| Crystal | Functional | Remark | Work of separation W_sep [J m⁻²] |
|---|---|---|---|
| Bi4Ge3O12(100)/NbSb2(20-1) interface | ML-r2SCAN+rVV10 | this method failed a lab check | 1.0 |
| WO3(001)/Si3Ge(112) [diamond structure (110)] interface | ML-r2SCAN+rVV10 | this method failed a lab check | 1.4 |
| LaAsTe(001)/cubic HfO2(110) interface | ML-r2SCAN+rVV10 | this method failed a lab check | 1.2 |
| I41/a CaZnF4(001) on F-43m InSb(110) | ML-r2SCAN+rVV10 | this method failed a lab check | 0.4 |
| PtF4(010)/InP(111)A interface, fit 2 | ML-r2SCAN+rVV10 | this method failed a lab check | 2.9 |
| cubic GeTe(110)/ZnTe(100) interface | ML-r2SCAN+rVV10 | this method failed a lab check | 0.5 |
| Ti3AlN(100)/CaSc2O4(100) interface | ML-r2SCAN+rVV10 | this method failed a lab check | 1.5 |
| R-3m Pt3Te4(0001) on P21/c XeF3(10-1) | ML-r2SCAN+rVV10 | this method failed a lab check | 0.3 |
| Pt(111)/BeSe(111)A interface, fit 2 | ML-r2SCAN+rVV10 | this method failed a lab check | 1.8 |
| MgO(100)/Bi12GeO20(110) interface | ML-r2SCAN+rVV10 | this method failed a lab check | 0.7 |
| Sr2B2O5(001)/trigonal SiO2(10-11) interface, fit 2 | ML-r2SCAN+rVV10 | this method failed a lab check | 2.3 |
| P-3m1 La2O2S(0001) on Pna21 CdP2(100) | ML-r2SCAN+rVV10 | this method failed a lab check | 0.6 |
| Fm-3m Rh(100) on Fd-3m ZnAl2O4(100), fit 2 | ML-r2SCAN+rVV10 | this method failed a lab check | 2.2 |
| KAgO(101)/tetragonal ZrO2(001) interface | ML-r2SCAN+rVV10 | this method failed a lab check | 0.7 |
| Im-3m K(110) on P42/mnm NiF2(100) | ML-r2SCAN+rVV10 | this method failed a lab check | 1.1 |
| C2/m ZnV2O6(001) on P63/mmc Li3As(10-11) | ML-r2SCAN+rVV10 | this method failed a lab check | 1.2 |
| P21/c LaTaO4(001) on Fm-3m PbS(100) | ML-r2SCAN+rVV10 | this method failed a lab check | 0.7 |
| Cu2SnTe3(010)/Mo5Si3(110) interface | ML-r2SCAN+rVV10 | this method failed a lab check | 2.1 |
| CdF2(110)/BaSe(100) interface | ML-r2SCAN+rVV10 | this method failed a lab check | 0.9 |
| TiN(100)/InGaN2(100) [wurtzite (11-20)] interface | ML-r2SCAN+rVV10 | this method failed a lab check | 1.8 |
| P4/nmm BiOBr(001) on Pnma SrHfO3(001) | ML-r2SCAN+rVV10 | this method failed a lab check | 0.4 |
| RbDyS2(10-14)/Ba3MgNb2O9(01-11) interface | ML-r2SCAN+rVV10 | this method failed a lab check | 1.6 |
| La2Zr2O7(110)/Mg3Sb2(0001) interface | ML-r2SCAN+rVV10 | this method failed a lab check | 0.9 |
| Ni2In3(10-10)/Au(111) interface | ML-r2SCAN+rVV10 | this method failed a lab check | 2.3 |
| RhTe(10-10)/Pd3P2S8(0001) interface | ML-r2SCAN+rVV10 | this method failed a lab check | 0.2 |
| Sc5Ge3(0001)/TiRe(100) interface | ML-r2SCAN+rVV10 | this method failed a lab check | 4.6 |
| B6P(10-11)/B(11-20) interface, fit 2 | ML-r2SCAN+rVV10 | this method failed a lab check | 3.6 |
| NbRh3(110)/β-W(100) interface | ML-r2SCAN+rVV10 | this method failed a lab check | 6.0 |
| PbTe(100)/BaSnO3(110) interface | ML-r2SCAN+rVV10 | this method failed a lab check | 0.7 |
| Fdd2 PtF4(010) on P4/nmm LaCuOS(102) | ML-r2SCAN+rVV10 | this method failed a lab check | 1.8 |
| TiN(100)/Ba2NF(10-14) interface | ML-r2SCAN+rVV10 | this method failed a lab check | 1.2 |
| MgO(100)/Cu2HgGeS4(110) interface | ML-r2SCAN+rVV10 | this method failed a lab check | 0.4 |